| Compound | Functional | Remark | Ideal work of separation (W_sep) [J m⁻²] |
|---|---|---|---|
| zabuyelite-type Li2CO3(001) covered by Ag(111) | ML-r²SCAN+rVV10 | this method failed a lab check | 0.39 |
| SrO-terminated cubic perovskite-type SrTiO3(001) covered by Ir(001) | ML-r²SCAN+rVV10 | this method failed a lab check | 1.24 |
| Ti-terminated 211 MAX-type Ti2SnC(0001) covered by Ga(010) | ML-r²SCAN+rVV10 | this method failed a lab check | 3.69 |
| Cu(001) on SiO2(111) (α-cristobalite structure) | ML-r²SCAN+rVV10 | this method failed a lab check | 0.74 |
| lithiophosphate-type Li3PO4(010) covered by Au(111) | ML-r²SCAN+rVV10 | this method failed a lab check | 0.54 |
| molybdenum disilicide-type WSi2(110) covered by Os(0001) | ML-r²SCAN+rVV10 | this method failed a lab check | 5.27 |
| MnP-type PdSi(111) covered by W(110) | ML-r²SCAN+rVV10 | this method failed a lab check | 4.11 |
| In(101) on Na2O(110) (antifluorite structure) | ML-r²SCAN+rVV10 | this method failed a lab check | 0.96 |
| FeB-type TiSi(001) covered by V(110) | ML-r²SCAN+rVV10 | this method failed a lab check | 4.10 |
| rock salt-type CaO(001) covered by Hf(0001) | ML-r²SCAN+rVV10 | this method failed a lab check | 1.18 |
| Ca-terminated orthorhombic perovskite-type CaSnO3(010) covered by Au(111) | ML-r²SCAN+rVV10 | this method failed a lab check | 0.81 |
| MoN-terminated δ-MoN-type MoN(11−20) covered by TiAl(101) | ML-r²SCAN+rVV10 | this method failed a lab check | 4.06 |
| rhenium diboride-type ReB2(10−10) covered by Cr(110) | ML-r²SCAN+rVV10 | this method failed a lab check | 5.07 |
| Mo-terminated A15-type Mo3Si(001) covered by Ni(111) | ML-r²SCAN+rVV10 | this method failed a lab check | 4.19 |
| Co-terminated FeSi-type CoSi(111) covered by Al3Sc(111) | ML-r²SCAN+rVV10 | this method failed a lab check | 2.94 |
| Ag(111) on NbSi2(0001) (C40 structure) | ML-r²SCAN+rVV10 | this method failed a lab check | 2.28 |
| wurtzite-type ZnO(11−20) covered by La(001) | ML-r²SCAN+rVV10 | this method failed a lab check | 2.48 |
| bixbyite-type Y2O3(110) covered by NiAl(110) | ML-r²SCAN+rVV10 | this method failed a lab check | 1.32 |
| orthorhombic perovskite-type NaTaO3(120) covered by Bi(0001) | ML-r²SCAN+rVV10 | this method failed a lab check | 0.23 |
| α-MoB-type MoB(110) covered by Os(0001) | ML-r²SCAN+rVV10 | this method failed a lab check | 4.73 |
| Co2Si-type Ni2Si(210) covered by Os(0001) | ML-r²SCAN+rVV10 | this method failed a lab check | 4.68 |
| A-type sesquioxide-type La2O3(0001) covered by W(110) | ML-r²SCAN+rVV10 | this method failed a lab check | 1.62 |
| Mo-terminated CuAl2-type Mo2B(001) covered by Sb(0001) | ML-r²SCAN+rVV10 | this method failed a lab check | 2.26 |
| MnP-type NiGe(111) covered by Pd(111) | ML-r²SCAN+rVV10 | this method failed a lab check | 3.35 |
| rock salt-type KBr(001) covered by Pb(111) | ML-r²SCAN+rVV10 | this method failed a lab check | 0.25 |
| zircon-type YPO4(100) covered by In(101) | ML-r²SCAN+rVV10 | this method failed a lab check | 0.49 |
| Sn(100) on Y2O3(110) (bixbyite structure) | ML-r²SCAN+rVV10 | this method failed a lab check | 0.84 |
| rock salt-type HfN(110) covered by Pt(111) | ML-r²SCAN+rVV10 | this method failed a lab check | 4.60 |
| Zr-terminated orthorhombic perovskite-type CaZrO3(010) covered by Zr(0001) | ML-r²SCAN+rVV10 | this method failed a lab check | 2.17 |
| CuZn(110) on Zr-ended ZrB2(0001) (aluminium diboride structure) | ML-r²SCAN+rVV10 | this method failed a lab check | 3.87 |
| Au(111) on Al-ended Ti2AlC(0001) (211 MAX structure) | ML-r²SCAN+rVV10 | this method failed a lab check | 2.97 |
| Ir(001) on Zr-ended Zr2SnC(0001) (211 MAX structure) | ML-r²SCAN+rVV10 | this method failed a lab check | 6.16 |